According to ML-r²SCAN+rVV10, the K₃CrGa₃S₅ (10-14) surface (R-3m) has a specific surface energy of 0.41 J m-2.
According to ML-r2SCAN, PbCd₂Cl₆ (P-31m) has a bulk modulus B of 33.0 GPa.
At the ML-DD-RSH-CAM level, a Ni_Sr center in Sr₂GaGeN (P2₁/m) (remark: further charges may be stable) shows an acceptor ionization energy (0/−1) of 0.29 eV.
At the ML-r2SCAN level, calcium fluoroberyllate (I4₁/amd) shows an electron effective mass of 0.62 m₀.
At the ML-r²SCAN+rVV10 level, aluminum antimonide (100) [F-43m] covered by pentatitanium trisilicide (10-10) [P6₃/mcm] (remark: this method failed a lab check) shows a work of separation per unit area of 2.65 J m-2.
At the ML-r2SCAN level, W on AlN(0001) shows an interfacial energy of 3.39 J m-2.
According to ML-r²SCAN+rVV10 with HSE06 band edges, palladium(111) deposited on corundum-structured alumina(11−20) has an electron barrier height of 3.81 eV.
According to ML-HSE06 with spin–orbit coupling, GaAs₁₋ₓSbₓ (x = 0.5)/ZnₓCd₁₋ₓS (x = 0.4375), (110) orientation, at the in-plane lattice constant of InP (remark: this method failed a lab check) has a VBO (GaAs₀.₅Sb₀.₅ relative to Zn₀.₄₃₇₅Cd₀.₅₆₂₅S) of 1.72 eV.